1L-ZrNCl supported on platinum (111) by ML-r2SCAN+rVV10 with HSE06 band edges (remark: this method failed a lab check) → electron barrier 0.64 eV
Sr2PdGe2 (I41md) by ML-PBEsol → estimated band gap 0.00 eV